Machine-learning estimates, not calculations

SiC (space group F-43m), As interstitial, q = +2, 3C
functional: surrogate r2SCAN
hopping barrier for long-range diffusion: 2.74 eV